A fitted model's guesses (not calculations)

Crystal & Method & Remark & Estimated Tauc gap [eV] \\
\hline
amorphous hafnium titanium zirconium oxide (Ti/(Hf+Ti+Zr) = 0.17, Zr/(Hf+Ti+Zr) = 0.04) & ML-r2SCAN with HSE06's shift & a learned potential made the glass; this method failed a lab check & 4.34 \\
amorphous Ti–Te–S (6 at.% Ti, 77 at.% Te and 17 at.% S) & ML-r2SCAN with HSE06's shift & a learned potential made the glass; this method failed a lab check & 0.57 \\
amorphous Ti$_{0.63}$Zr$_{0.21}$W$_{0.16}$O$_{x}$ & ML-r2SCAN with HSE06's shift & a learned potential made the glass; this method failed a lab check & 4.01 \\
amorphous silicon titanium zirconium oxide (Ti/(Si+Ti+Zr) = 0.1, Zr/(Si+Ti+Zr) = 0.06) & ML-r2SCAN with HSE06's shift & a learned potential made the glass; this method failed a lab check & 5.11 \\
amorphous Ga–Sb–Te–Se (24 at.% Ga, 9 at.% Sb, 22 at.% Te and 45 at.% Se) & ML-r2SCAN with HSE06's shift & a learned potential made the glass; this method failed a lab check & 1.10 \\
amorphous In–Ge–Te (14 at.% In, 21 at.% Ge and 65 at.% Te) & ML-r2SCAN with HSE06's shift & a learned potential made the glass; this method failed a lab check & 0.59 \\
amorphous Sb–Te (9 at.% Sb and 91 at.% Te) & ML-r2SCAN with HSE06's shift & a learned potential made the glass; this method failed a lab check & 0.45 \\
amorphous Si85Ta15 oxynitride with 19% N & ML-r2SCAN with HSE06's shift & a learned potential made the glass; this method failed a lab check & 4.29 \\
amorphous Si30Hf30Zr23Ba17 oxynitride with 29% N & ML-r2SCAN with HSE06's shift & a learned potential made the glass; this method failed a lab check & 3.84 \\
amorphous Sb–Te–Se–S (15 at.% Sb, 36 at.% Te, 16 at.% Se and 33 at.% S) & ML-r2SCAN with HSE06's shift & a learned potential made the glass; this method failed a lab check & 0.83 \\
amorphous Hf92Zr8 oxynitride with 11% N & ML-r2SCAN with HSE06's shift & a learned potential made the glass; this method failed a lab check & 4.24 \\
amorphous W73Nb27 oxide & ML-r2SCAN with HSE06's shift & a learned potential made the glass; this method failed a lab check & 3.96 \\
amorphous Si21As16Te34Se29 & ML-r2SCAN with HSE06's shift & a learned potential made the glass; this method failed a lab check & 1.24 \\
amorphous Na54Si24Al22 oxide & ML-r2SCAN with HSE06's shift & a learned potential made the glass; this method failed a lab check & 4.94 \\
amorphous Lu–Ge–Se (71 at.% Lu, 18 at.% Ge and 11 at.% Se) & ML-r2SCAN with HSE06's shift & a learned potential made the glass; this method failed a lab check & 2.39 \\
amorphous Si-Al-O-N (cation ratio Si:Al = 55:45, N/(N+O) = 0.32) & ML-r2SCAN with HSE06's shift & a learned potential made the glass; this method failed a lab check & 5.41 \\
amorphous Co67La33 oxynitride with 50% N & ML-r2SCAN with HSE06's shift & a learned potential made the glass; this method failed a lab check & 2.91 \\
amorphous B$_{0.64}$Sn$_{0.24}$Sr$_{0.12}$O$_{x}$ & ML-r2SCAN with HSE06's shift & a learned potential made the glass; this method failed a lab check & 4.64 \\
amorphous TaPCaO$_{x}$ (Ta:P:Ca = 78:12:10) & ML-r2SCAN with HSE06's shift & a learned potential made the glass; this method failed a lab check & 4.74 \\
amorphous As42In31Zn27 oxide & ML-r2SCAN with HSE06's shift & a learned potential made the glass; this method failed a lab check & 3.01 \\
amorphous Ge–Te–Se (21 at.% Ge, 25 at.% Te and 54 at.% Se) & ML-r2SCAN with HSE06's shift & a learned potential made the glass; this method failed a lab check & 1.24 \\
amorphous Sr–Ga–Se (29 at.% Sr, 12 at.% Ga and 59 at.% Se) & ML-r2SCAN with HSE06's shift & a learned potential made the glass; this method failed a lab check & 2.24 \\
amorphous Si78Zr13Al9 oxide & ML-r2SCAN with HSE06's shift & a learned potential made the glass; this method failed a lab check & 6.00 \\
amorphous Ta$_{0.4}$Ge$_{0.38}$Zn$_{0.17}$Al$_{0.05}$O$_{x}$ & ML-r2SCAN with HSE06's shift & a learned potential made the glass; this method failed a lab check & 4.88 \\